Machine-learning estimates, not calculations

Crystal & Symmetry & System & Theory & Remark & Result \\
\hline
zinc-blende gallium antimonide & - & $\mathrm{Sc_{i}}$ diffusion, singly positive & ML-predicted r2SCAN meta-GGA & - & migration barrier 1.22 eV \\
3C-SiC & F-43m & Cl on C's site next to Sn on Si's site & estimated HSE06 hybrid DFT & shallow levels aren't counted & transition level ε(2+/3+) measured from the VBM 1.28 eV \\
sinoite (disilicon dinitride oxide) & - & nearest-neighbor $\mathrm{Cl_{O}}$–$\mathrm{P_{Si}}$ pair & surrogate HSE06 hybrid DFT & - & pair binding energy for ($\mathrm{Cl_{O}}$–$\mathrm{P_{Si}}$)$^{0}$ formed from $\mathrm{Cl_{O}}^{1-}$ + $\mathrm{P_{Si}}^{1+}$ (positive = bound) 2.26 eV \\
bixbyite scandium oxide & - & $\mathrm{Co_{i}}$ diffusion, doubly positive & ML-predicted HSE06 hybrid DFT & - & migration barrier 1.46 eV \\
hafnon (hafnium silicate) & - & nearest-neighbor $\mathrm{Na_{Si}}$–$\mathrm{Va_{O}}$ pair & ML-estimated HSE06 hybrid DFT & - & pair binding energy for ($\mathrm{Na_{Si}}$–$\mathrm{Va_{O}}$)$^{1+}$ formed from $\mathrm{Na_{Si}}^{1-}$ + $\mathrm{Va_{O}}^{2+}$ (positive = bound) 3.65 eV \\
monoclinic zirconia & - & nearest-neighbor $\mathrm{Be_{Zr}}$–$\mathrm{Ge_{Zr}}$ pair & ML-estimated HSE06 hybrid DFT & - & pair binding energy for neutral pair from neutral constituents (positive = bound) 0.79 eV \\
α-gallium nitride & - & nearest-neighbor $\mathrm{F_{N}}$–$\mathrm{K_{Ga}}$ pair & ML-estimated HSE06 hybrid DFT & - & pair binding energy for Fermi level in the middle of the gap (positive = bound) 3.25 eV \\
2H-molybdenum disulfide & - & nearest-neighbor $\mathrm{Ge_{Mo}}$–$\mathrm{N_{S}}$ pair & ML-HSE06 hybrid DFT & - & pair binding energy for neutral pair from neutral constituents (positive = bound) 0.1 eV \\